Machine-learning estimates, not calculations

estimated HSE run on α-Al2O3, Al-site Fe complexed with Al-site Fe (remark: shallow levels aren't counted) finished: transition level (−3/−4) below Ec = 0.14 eV
ML-predicted HSE run on diamond cubic Si (Fd-3m), Se on Si's site next to interstitial Cr (remark: shallow levels aren't counted) finished: donor level (+1/0) below Ec = 0.11 eV
surrogate HSE run on wurtzite AlN (P63mc), Ag on Al's site next to Re on Al's site (remark: shallow levels aren't counted) finished: double donor level (+2/+1) below Ec = 4.92 eV
ML-predicted HSE run on α-quartz SiO2 (P3221), Mg on Si's site next to interstitial Cu (remark: shallow levels aren't counted) finished: donor level (+1/0) below Ec = 5.35 eV